# A fitted model's guesses for materials that may not exist

With ML-r²SCAN+rVV10, we obtain for RuAl(110)/B-terminated VB$_2$(0001) (remark: this method failed a lab check) a work of separation (WoS) of 4.49 J/m^2.
With ML-r²SCAN+rVV10 with HSE06 band edges, we obtain for cubic LaRu$_2$(111) on a trigonal Te(10$\bar{1}$0) substrate (remark: this method failed a lab check) an electron barrier height of 0.34 eV.
With ML-r²SCAN+rVV10 with HSE06 band edges, we obtain for Al on Sn's site in Sn2SeS3 (Cm) (in the growth that favours it most) (remark: further charges may be stable) a defect formation energy with E$_F$ halfway between the VBM and CBM of 0.86 eV.
Calculations on C$_8$H$_{10}$ (#14) with ML-r²SCAN+rVV10 yield a valence-band hole effective mass of 4.2 mₑ.
With ML-HSE, we obtain for As$_2$BiMgO$_{18}$TaZr$_4$ (#7) a formation energy from the elements of -2.58 eV per atom.
Calculations on the (100) CdIn$_2$O$_4$ surface (#227) with ML-r²SCAN yield an ionisation energy of 5.88 eV.
Calculations on C$_{18}$H$_{18}$O$_4$ (#2) with ML-r²SCANh yield a high-frequency relative permittivity of 2.87.
With ML-r²SCAN+rVV10, we obtain for As$_4$Ba$_3$Sc$_2$Zn$_2$ (#164) an elastic shear modulus of 26.2 GPa.
Calculations on O migration by the vacancy mechanism in C11H12Cl2N6O (P-1) (charge: -2, path: the easiest) with ML-HSE06 on a learned potential's paths yield a migration energy ΔE$_m$ of 1.17 eV.
Calculations on the junction between LaAl$_{0.5}$Sc$_{0.5}$O$_3$ and KTa$_{0.25}$Sb$_{0.75}$O$_3$ (substrate: PrScO$_3$(001)) with an ML model of a dielectric-dependent hybrid + spin-orbit coupling (remark: this method failed a lab check) yield a band offset CBM(KTa$_{0.25}$Sb$_{0.75}$O$_3$) − CBM(LaAl$_{0.5}$Sc$_{0.5}$O$_3$) of -3.82 eV.
With ML-r²SCAN+rVV10 with HSE06 band edges, we obtain for La(111)/Bi$_2$O$_3$($\bar{1}$01) an electron barrier height of 0.92 eV.
With ML-r²SCAN, we obtain for Mg$_2$O$_4$Si (#139) (remark: without LO-TO splitting) a top zone-centre optical mode of 802 cm-1.
With ML-r²SCAN+rVV10 with HSE06 band edges, we obtain for the tetragonal Y$_2$Ge$_2$O$_7$(001)/tetragonal CuBSe$_2$(110) heterojunction a band offset VBM(Y$_2$Ge$_2$O$_7$) − VBM(CuBSe$_2$) of -3.26 eV.
With ML-r²SCAN+rVV10, we obtain for Ba$_3$BeS$_4$ (#10) a K$_0$ of 47.0 GPa.
Calculations on CoLa$_4$O$_{18}$Si$_5$ (#6) with ML-r²SCAN and HSE06 yield a static dielectric constant of 10.0.
With ML-r²SCAN+rVV10, we obtain for amorphous Hf$_{33.6}$Al$_{2.5}$O$_{49.8}$N$_{14.1}$ (remark: a learned potential made the glass) a density (d) of 9.50 g/cm³.
With ML-r²SCAN, we obtain for In$_6$Mn$_5$Ru (#71) a K$_0$ of 81 GPa.
With ML-r²SCAN, we obtain for Cl$_{15}$Li$_{31}$MnO$_8$S (#99) (at 300 K) an isotopically pure lattice thermal conductivity of 2.19 W/(m K).
Calculations on amorphous SiO2/HfO2 with an oxide layer of 75% Ag and 25% Po with ML-r²SCAN (remark: a learned potential made the glass; this method failed a lab check; the HfO2 is largely crystalline) yield a gate threshold voltage shift of -0.921 V.
With ML-HSE06 + spin-orbit coupling, we obtain for the junction between AlAs$_{0.25}$P$_{0.75}$ and In$_{0.125}$Al$_{0.125}$Ga$_{0.75}$As (substrate: In$_{0.0625}$Al$_{0.375}$Ga$_{0.5625}$As(001)) (remark: this method failed a lab check) a band offset CBM(In$_{0.125}$Al$_{0.125}$Ga$_{0.75}$As) − CBM(AlAs$_{0.25}$P$_{0.75}$) of 0.19 eV.
With ML-r²SCAN, we obtain for Bi$_2$Se$_2$Te (#166) a r2SCAN high-frequency relative permittivity of 18.9.
Calculations on Hf replacing S ($\mathrm{Hf_{S}}$) in Cu$_3$S$_2$Tl (#14) with ML-HSE (remark: further charges may be stable) yield a (+/0) defect level above the top of the valence band of 0.65 eV.
With ML-r²SCAN+rVV10, we obtain for AsPbSc$_3$ (#221) a predicted VBM–CBM gap of 0.00 eV.
With ML-r²SCAN, we obtain for the (302) MgP$_2$Sn surface (#92) an ionisation energy of 5.39 eV.